Q: What does ML-PBEsol give for a (11-20) slab of LiInO2 (space group R-3m, rhombohedral)?
A: The E_vac − E_VBM is 5.8 eV.

Task: estimate the ML-r²SCAN+rVV10 result for a (112) slab of RbCuThSe3 (space group Cmcm, orthorhombic).
Answer: surface energy σ 0.5 J/m^2

Q: What does ML-r2SCAN give for 6H-SiC (0001) covered by VRh3?
A: The interface energy is 0.5 J/m^2.

Task: estimate the ML-r²SCAN+rVV10 result for Zr at infinite dilution in Sb (space group R-3m, rhombohedral).
Answer: solution energy E_sol (elemental solute reference) 0.3 eV

Task: estimate the ML-r2SCAN result for diamond (110) covered by Ti3Pt5.
Answer: interface energy 4.0 J/m^2

Q: What does ML-r2SCAN give for Ca and Li on each other's sites in LiCaAs3O9 (space group P-1) (charge: 0)?
A: The close anti-site pair energy is 0.8 eV.

Task: estimate the ML-r2SCAN result for TiSi2 on GaN(10-10).
Answer: interface energy 1.2 J/m^2

Task: estimate the ML-r2SCAN result for a (001) slab of Na2ScPuS4 (space group P2/m, monoclinic).
Answer: r²SCAN ΔE_ads(O) 1.0 eV

Q: What does ML-r2SCAN give for AlGaN2 (10-10) covered by Ba?
A: The interface energy is 0.6 J/m^2.

Q: What does ML-r2SCAN give for H-terminated diamond (110) covered by V3Pt?
A: The interface energy is 1.7 J/m^2.

Task: estimate the ML-r2SCAN result for a neutral manganese vacancy defect (v_Mn) in MgMnCoSi (space group F-43m, cubic) (Mn-rich).
Answer: E_form -0.3 eV

Q: What does ML-r²SCAN+U give for Ni16Sn15MoO48 (space group P1, triclinic)?
A: The shear modulus is 83 GPa.